compound, symmetry, functional, predicted least direct gap [eV]
MoWSe2S2, No. 6, ML-r2SCAN+rVV10, 1.23
Mo2BaK2O8, No. 166, ML-DFT (r2SCAN), 5.02
Ga2AgTe5As3, Imm2, ML-HSE06+D3, 0.89
ScZnCsF6, No. 74, ML-hybrid DFT (HSE06), 7.17
Bi3Tl3Mg2Rb4O13, No. 76, ML-r2SCAN+rVV10, 1.81
Sn2HgCa4, No. 166, ML-hybrid DFT (HSE06), 0.56
MnGeTeO6, No. 4, ML-r2SCAN+U, 1.31
Lu2Si2O7, P21, ML-hybrid DFT (HSE06), 6.70